Predictions of a model fitted to DFT for real and hypothetical materials (not calculations).

Q: What does ML-r2SCAN+D3 give for melt-quenched amorphous Te33Se30As26Sb11 (remark: a learned potential made the glass)?
A: The E_form is 0.02 eV atom⁻¹.

Task: estimate the ML-r2SCAN result for melt-quenched amorphous SrO-Al2O3-MgO-GeO2 (molar ratio 49.4:12.4:20.2:18) (remark: a learned potential made the glass).
Answer: E_form -2.93 eV atom⁻¹